Crystal, Space group, Theory, Remark, Result
"amorphous Te-Sn-Si-P (16 at.% Sn, 15 at.% Si and 10 at.% P, balance Te)", -, ML-r2SCAN with HSE06's shift, a learned potential made the glass; this method failed a lab check, predicted Tauc optical gap 0.6 eV
Ta2BrClF16, Pcca, ML-r2SCAN+rVV10, -, effective hole mass 33 m₀
Hg₇Cd₁₆GeSe₁₆S₈, P1̄, ML-r2SCAN+rVV10, -, enthalpy of formation -0.5 eV per atom
EuCa2As2, P-3m1, ML-HSE, -, high-frequency dielectric constant ε∞ 6.8